## rhombohedral SrPbO₃(101̄4) slab in #167
ML-r2SCAN meta-GGA results
γ_surf: 0.96 J/m²

## orthorhombic AuSbTe₂(001) slab in #62
ML-r2SCAN meta-GGA results
VBM depth below vacuum: 5.04 eV

## hexagonal Sr₅W₂O₁₀(101̄0) slab in #194, from the bulk band edges
ML-HSE06 hybrid DFT results
VBM depth below vacuum: 2.66 eV

## Na4ZrO4 in P-1
ML-r2SCAN meta-GGA results
me*: 0.52 m_e

## melt-quenched amorphous As₁₄Ge₁₀Te₇₆
ML-r²SCAN+D3 results
remark: a learned potential made the glass
ΔEf: 0.10 eV per atom

## monoclinic Pd₅Ga₄O₁₆ in #12
ML-r2SCAN meta-GGA results
optical dielectric constant calculated with r2SCAN: 6.54

## Sr3La2O in Cmcm, (150) surface
ML-RPBE results
ΔE_N (RPBE): -1.89 eV

## monoclinic LiYZrCO₆ in #8
ML-r2SCAN meta-GGA results
shear modulus: 53 GPa

## hexagonal ZrPd₄In in #189
ML-r2SCAN meta-GGA results
bulk modulus K: 157 GPa

## Lu6CuGe2AuSe14 in P-1
ML-r²SCAN and r²SCAN+rVV10 results
high-frequency relative permittivity: 8.1

## cubic Ta₆Co₈Be₁₅ in #225
ML-r2SCAN meta-GGA results
shear modulus: 130 GPa

## P63/mmc Hf3Al3C5(0001) on P63/mmc Nb2AlC(0001)
ML-r²SCAN+rVV10 results
remark: this method failed a lab check
ideal work of separation: 3.75 J/m²

## trigonal CsK₂Bi₂Cl₉ in #164
ML-r²SCAN+rVV10 results
effective mass of holes: 1.32 m_e

## P63/mmc Ti(0001) on R-3m B6O(01-12)
ML-r²SCAN+rVV10 with HSE06 band edges results
remark: this method failed a lab check
Schottky barrier Φn: 0.79 eV

## monoclinic Sc₆BeZn₂Si₃O₁₈ in #4
ML-HSE06 hybrid DFT results
estimated bandgap: 5.82 eV

## Ca2Ir2O7 in Fd-3m, (110) surface
ML-RPBE results
ΔE_O (RPBE): 1.55 eV

## monoclinic CsCu₃S₂ in #12, Ni substitutional on Cu
ML-r²SCAN with HSE06 band edges results
remark: further charges may be stable
(0/−1) CTL above the VBM: 1.28 eV

## hexagonal Fe₃Co₃Al₂B in #189
ML-r2SCAN meta-GGA results
shear modulus: 83 GPa

## stillwellite-type BaBPO₅, N substitutional on O
ML-r²SCAN with HSE06 band edges results
remark: further charges may be stable
(0/−1) CTL above the VBM: 2.31 eV

## rhombohedral MnInAlS₄ in #160, neutral S vacancy, S-rich
ML-r²SCANh results
E_form: 2.08 eV

## melt-quenched amorphous Ga₂₉S₂₀Sb₅₁
ML-r²SCAN+rVV10 results
remark: a learned potential made the glass
density ρ: 5.29 g/cm³

## Au₃Ru/silica
ML-r2SCAN meta-GGA results
remark: a learned potential made the glass; this method failed a lab check
eWF: 4.80 eV

## InAlP₂ (110) covered by niobium trialuminide
ML-r2SCAN meta-GGA results
specific interfacial energy: 1.24 J/m²

## amorphous B84As16 oxide
ML-r²SCAN+rVV10 results
remark: a learned potential made the glass
E: 31.6 GPa